Neural-network predictions for possibly hypothetical materials.

ML-r2SCAN+rVV10 with HSE06 band edges run on Fe (110) in contact with Ta3N5 (011) finished: n-type SBH = 0.18 eV
ML-rev-vdW-DF2 run on GeP2S (R3m) finished: estimated Eg = 0.08 eV
ML-r2SCAN meta-GGA run on NbC on ZnO(000-1) finished: interfacial energy = -1.56 J m⁻²
ML-r2SCAN meta-GGA run on DyBrO4 (I41/a), (001) slab (remark: 4f levels left out) finished: IP = 7.49 eV
ML-r2SCAN meta-GGA run on PrRu2Si2 (praseodymium ruthenium silicide) (I4/mmm) finished: bulk resistivity at room temperature = 14.6 μΩ·cm
ML-r2SCAN+rVV10 run on Au (111) (Fm-3m)/Ta2Si (101) (I4/mcm) (remark: this method failed a lab check) finished: interfacial work of separation = 3.29 J m⁻²
ML-r2SCAN+rVV10 run on MnSiS3 (R-3) finished: estimated Eg = 1.34 eV
ML-r2SCAN+rVV10 on a learned potential's paths run on CaH13C3N6Cl3 (C2/c), interstitial Cl diffusion, ion charge: -1, path: the easiest finished: migration barrier = 0.31 eV